Estimated by a model fitted to DFT

Q: What does estimated r2SCAN+rVV10 give for P63/mmc Ta4AlC3(0001) on Fd-3m LaRu2(100)?
A: The work of separation W_sep is 4.14 J/m².

Q: What does estimated r2SCAN+rVV10 give for P63/mmc CuS (0001) covered by Pm-3n Nb3Pt (111)?
A: The work of separation W_sep is 4.29 J/m².

Q: What does estimated r2SCAN+rVV10 give for Ta (110)/MoN (0001) (δ-MoN structure) (remark: this method has passed no lab check, and failed one on pairs that react)?
A: The work of separation W_sep is 5.47 J/m².

Task: estimate the estimated r2SCAN+rVV10 result for Pn-3m SiC2N4 (110) covered by P4132 Mo3Al2C (110) (remark: this method failed a lab check: work of separation).
Answer: work of separation W_sep 1.09 J/m²

Task: estimate the estimated r2SCAN+rVV10 result for Pm-3m TmTl(110) on R-3m B6P(01-12) (remark: this method failed a lab check: work of separation).
Answer: work of separation W_sep 2.7 J/m²

Task: estimate the estimated r2SCAN+rVV10 result for Cmcm Gd3NbO7 (010) covered by I41/a CaWO4 (001).
Answer: work of separation W_sep 1.43 J/m²

Q: What does estimated r2SCAN+rVV10 give for P63mc InN (11-20) covered by C2/m AlWO4 (20-1)?
A: The work of separation W_sep is 0.88 J/m².

Task: estimate the estimated r2SCAN+rVV10 result for Pm-3m HoTl (110) covered by P-31m Ta2N (0001).
Answer: work of separation W_sep 3.39 J/m²

Q: What does estimated r2SCAN+rVV10 give for P63/mmc Ti (0001) covered by P63/mmc NiSb (0001)?
A: The work of separation W_sep is 4.35 J/m².

Task: estimate the estimated r2SCAN+rVV10 result for R-3m LaCuO2 (01-12) covered by Pnma Ni2Ge (101) (remark: this method failed a lab check: work of separation).
Answer: work of separation W_sep 1.2 J/m²

Task: estimate the estimated r2SCAN+rVV10 result for C2/c LaNbO4 (22-1) covered by P-3m1 La2O2S (0001).
Answer: work of separation W_sep 1.2 J/m²

Q: What does estimated r2SCAN+rVV10 give for P42/mnm SnO2 (110) covered by Fm-3m La (111) (remark: this method failed a lab check: work of separation)?
A: The work of separation W_sep is 3.26 J/m².

Task: estimate the estimated r2SCAN+rVV10 result for P63/mmc AgCoO2 (0001) covered by P4/mmm TiAl (101) (remark: this method failed a lab check: work of separation).
Answer: work of separation W_sep 2.66 J/m²

Task: estimate the estimated r2SCAN+rVV10 result for P63mc GaN (10-10) covered by R3c BiAlO3 (11-20).
Answer: work of separation W_sep 2.19 J/m²

Task: estimate the estimated r2SCAN+rVV10 result for In (101)/BN (110) (zinc blende structure) (remark: this method failed its lab check).
Answer: work of separation W_sep 0.64 J/m²

Task: estimate the estimated r2SCAN+rVV10 result for P63/mmc WSe2 (0001) covered by I4/mmm WSi2 (001) (remark: this method failed a lab check: work of separation).
Answer: work of separation W_sep 0.51 J/m²

Task: estimate the estimated r2SCAN+rVV10 result for Fd-3m YNi2(110) on P41212 SiO2(001) (remark: this method failed a lab check: work of separation).
Answer: work of separation W_sep 2.63 J/m²

Q: What does estimated r2SCAN+rVV10 give for P4mm BaTiO3 (100) covered by F-43m LiAlSi (100)?
A: The work of separation W_sep is 2.19 J/m².

Q: What does estimated r2SCAN+rVV10 give for Fm-3m BaF2 (110) covered by P4/mmm TaRu (101) (remark: this method failed a lab check: work of separation)?
A: The work of separation W_sep is 1.54 J/m².

Task: estimate the estimated r2SCAN+rVV10 result for P-3m1 Ag2F (10-10) covered by Ccce AuSn4 (010).
Answer: work of separation W_sep 1.08 J/m²

Q: What does estimated r2SCAN+rVV10 give for R-3m RbLaO2(0001) on R3m MoS2(0001)?
A: The work of separation W_sep is 0.29 J/m².

Task: estimate the estimated r2SCAN+rVV10 result for I4/mcm Zr2Ni (101) covered by P63/mmc Mg (0001).
Answer: work of separation W_sep 2 J/m²

Q: What does estimated r2SCAN+rVV10 give for Pm-3n V3Sn (100) covered by P63/mmc Co (10-11)?
A: The work of separation W_sep is 4.02 J/m².

Q: What does estimated r2SCAN+rVV10 give for Cr (110)/Ti2N (110) (anti-rutile structure) (remark: this method has passed no lab check, and failed one on pairs that react)?
A: The work of separation W_sep is 3.26 J/m².